| Formula | Symmetry | Case | Functional | Remark | Result |
|---|---|---|---|---|---|
| Ge (110) contacted by NbGa3 | - | - | ML-r²SCAN | - | interface energy 1.07 J/m² |
| rhombohedral RbTbSe2 (10-11) on top of rhombohedral Sr3P2O8 (0001) | - | - | ML-r²SCAN+rVV10 | this method failed a lab check | work of separation 0.37 J/m² |
| Co2TeP2RhBr3 | Pmmn | - | ML-r²SCAN+rVV10 | - | estimated band gap 0.05 eV |
| BaGaPt4La2 | P-3m1, No. 164 | (11-20) surface plane | ML-PBEsol | - | work function 3.16 eV |
| amorphous Ge11Sb6Se83 | - | - | ML-r²SCAN with HSE06's shift | a learned potential made the glass; this method failed a lab check | estimated Tauc gap 1.53 eV |
| ZrSiO4 | I41/a | Sn on Zr's site, in the growth that favours it most | ML-r²SCAN with HSE06 band edges | further charges may be stable | formation energy with Fermi level in mid gap 1.07 eV |
| Zn2MgDy6S12 | P31, No. 144 | - | ML-HSE06 with spin-orbit coupling where it matters, averaged at 300 K, over all directions | - | mean hole mass in HSE06 1.08 mₑ |
| In0.3125Al0.3125Ga0.375As0.5Sb0.5/AlAs1−xSbx (x = 0.5) (substrate: InAs(001)) | - | - | ML-HSE06+SOC | this method failed a lab check | electron barrier from the first layer into the second 0.32 eV |
| ordered Hg0.5Zn0.5Se | Pmn21, No. 31 | lithium on the mercury site (Li_Hg) | ML-r²SCAN+rVV10 with HSE06 band edges | further charges may be stable | transition level above valence band (0/-1) 0.02 eV |
| Zr2PON | Pbca | neutral O vacancy, O-rich | ML-r²SCAN | - | formation energy 5.73 eV |
| PtAsS4 | C2/m, No. 12 | (4 0 1) surface plane | an ML model of the study of adsorption in HSE06 (starting from r²SCAN's structures) | - | adsorption energy of S by HSE06 0.61 eV |
| In0.1875Al0.125Ga0.6875As0.75P0.25/MgS1−xSex (x = 0.0625) (substrate: InP(001)) | - | - | ML-HSE06+SOC | this method failed a lab check | electron barrier from the first layer into the second 0.77 eV |
| fcc aluminum | - | Ta as a dilute alloying solute | ML-r²SCAN | - | heat of solution from its element -0.74 eV |
| amorphous H67C26Si3O4 at 1.895 g/cm³ | - | - | ML-r²SCAN | a learned potential made the glass | static dielectric constant 4.40 |
| monolayer WSSe (Se side down) in contact with Nb2CS2 | - | - | ML-r²SCAN+rVV10 with HSE06 band edges | this method failed a lab check | electron barrier 1.97 eV |
| Cu3CsSe2 | P-3m1, No. 164 | - | ML-r²SCAN | - | electronic permittivity by r2SCAN 5.07 |